Output of a DFT surrogate for materials that may not exist (not first-principles results)

Calculations on a substitutional hydrogen impurity at the tellurium site in rhombohedral ordered MgTe0.25S0.75 (space group R-3) with ML-r2SCAN+rVV10 with HSE06 band edges (remark: further charges may be stable) yield an ε(0/1-) − Ev of 1.54 eV.

With ML-DD-RSH-CAM, we obtain for a substitutional magnesium impurity at the gallium site in rhombohedral Sc3GaO6 (space group R-3) (remark: further charges may be stable) an ε(0/1-) − Ev of 1.60 eV.